crystal	space group	theory	electronic permittivity
C4 Ge1 La1 N8 Rb1	I-4	ML-r2SCAN	3.16